Estimated by a model fitted to DFT

zinc-blende InP [No. 216], zinc-tantalum pair (Zn_In–Ta_In) | estimated HSE06 | Eb for Ta_In⁺ + Zn_In⁻ -> (Ta_In-Zn_In)⁰ (energy cost of separating the pair): 0.32 eV
ZnTe [No. 216], tellurium-cobalt pair (Teᵢ–Coᵢ) | surrogate HSE06 | Eb for Coᵢ⁰ + Teᵢ⁰ -> (Coᵢ-Teᵢ)⁰ (energy cost of separating the pair): 0.39 eV
4H-SiC [No. 186], tellurium-carbon pair (Te_Si–C_Si) | estimated HSE06 | Eb for Fermi energy at mid-gap (energy cost of separating the pair): 0.18 eV
monoclinic Ga₂O₃, oxygen-lithium pair (Oᵢ–Li_Ga) | surrogate HSE06 | Eb for Li_Ga⁺ + Oᵢ⁺ -> (Li_Ga-Oᵢ)²⁺ (energy cost of separating the pair): 1.68 eV
wurtzite BeO [No. 186], carbon-cadmium pair (Cᵢ–Cd_Be) | ML-estimated HSE06 | Eb for neutral pair from neutral constituents (energy cost of separating the pair): 0.9 eV
ordered Hf₀.₅Zr₀.₅O₂ [No. 7], titanium-silver pair (Ti_Hf–Ag_Hf), chemically ordered alloy | estimated HSE06 | Eb for neutral pair from neutral constituents (energy cost of separating the pair): 0.37 eV
hexagonal La₂O₃ [No. 164], sodium-chlorine pair (Naᵢ–Cl_O) | ML-predicted HSE06 | Eb for Cl_O⁻ + Naᵢ⁻ -> (Cl_O-Naᵢ)²⁻ (energy cost of separating the pair): 0.25 eV
alpha-Al2O3 [R-3c], Fe on Al's site next to La on Al's site | ML-predicted HSE06 | Eb for Fermi energy at the valence band edge (energy cost of separating the pair): -0.5 eV